Estimated by a model fitted to DFT

| formula | method | remark | result |
|---|---|---|---|
| film of NbTe2(20-1) on TaSb2(10-1) | surrogate r2SCAN+rVV10 | - | work of interfacial separation 0.5 J/m^2 |
| film of Ti4O5(100) on ThGe(100) | surrogate r2SCAN+rVV10 | - | work of interfacial separation 1.94 J/m^2 |
| film of YPt2(111) on InI(001) | surrogate r2SCAN+rVV10 | this method failed a lab check: work of separation | work of interfacial separation 1.59 J/m^2 |
| film of LaRh2(110) on Bi2O3(10-1) | surrogate r2SCAN+rVV10 | this method failed a lab check: work of separation | work of interfacial separation 1.81 J/m^2 |
| P63/mmc ZrNi3(10-10) on Pnma Ni3B(001) | surrogate r2SCAN+rVV10 | - | work of interfacial separation 4.95 J/m^2 |
| film of ScNi2(111) on VIr3(111) | surrogate r2SCAN+rVV10 | - | work of interfacial separation 5 J/m^2 |
| film of ScPt3(100) on tetragonal PbTiO3(100) | surrogate r2SCAN+rVV10 | this method failed a lab check: work of separation | work of interfacial separation 2.5 J/m^2 |
| I4/mmm Ba2ZnN2(001) on Pnma CsPbBr3(010) | surrogate r2SCAN+rVV10 | - | work of interfacial separation 0.97 J/m^2 |
| film of ScAl3N4(010) [wurtzite (11-20)] on Rb2Se(111) | surrogate r2SCAN+rVV10 | - | work of interfacial separation 0.53 J/m^2 |
| film of Nb4O5(201) on TlInS2(0001) | surrogate r2SCAN+rVV10 | this method failed a lab check: work of separation | work of interfacial separation 0.46 J/m^2 |
| I4/mcm Ta5Si3(211) on Fm-3m ScS(100) | surrogate r2SCAN+rVV10 | - | work of interfacial separation 1.68 J/m^2 |
| film of BaWO4(112) on CdUO4(010) | surrogate r2SCAN+rVV10 | - | work of interfacial separation 0.64 J/m^2 |
| film of tetragonal MoO2(101) on TaN(11-20) [P-6m2] | surrogate r2SCAN+rVV10 | - | work of interfacial separation 3.71 J/m^2 |
| film of Na(110) on LaCuO2(01-12) | surrogate r2SCAN+rVV10 | this method failed a lab check: work of separation | work of interfacial separation 0.54 J/m^2 |
| film of Ca2Ta2O7(100) on BaTiF6(10-10) | surrogate r2SCAN+rVV10 | - | work of interfacial separation 0.77 J/m^2 |
| film of YNi2(110) on Ti3O(10-11) | surrogate r2SCAN+rVV10 | - | work of interfacial separation 3.7 J/m^2 |
| P63/mmc NiAs(10-10) on P21/m ZrS3(001) | surrogate r2SCAN+rVV10 | this method failed a lab check: work of separation | work of interfacial separation 0.3 J/m^2 |
| OsB2(110) covered by Ce(001) | surrogate r2SCAN+rVV10 | this method has passed no lab check, and failed one on pairs that react | work of separation (WoS) 3.9 J/m^2 |
| P4/mmm TiAl(001) on I4/mcm Ir3Si(001) | surrogate r2SCAN+rVV10 | - | work of interfacial separation 6.48 J/m^2 |
| Al(111) on Nb-ended Nb2AlC(0001) (211 MAX structure) | surrogate r2SCAN+rVV10 | this method has passed no lab check, and failed one on pairs that react | work of separation (WoS) 3.96 J/m^2 |
| film of TiAl(110) on ZnIn2Se4(001) | surrogate r2SCAN+rVV10 | this method failed a lab check: work of separation | work of interfacial separation 2.02 J/m^2 |
| film of Ir4Si5(100) on CoSn2(100) | surrogate r2SCAN+rVV10 | - | work of interfacial separation 2.09 J/m^2 |
| film of Be(0001) on Cr(100) | surrogate r2SCAN+rVV10 | - | work of interfacial separation 3.25 J/m^2 |
| film of Co2FeSi(111) on Ir2P(111) | surrogate r2SCAN+rVV10 | - | work of interfacial separation 5.48 J/m^2 |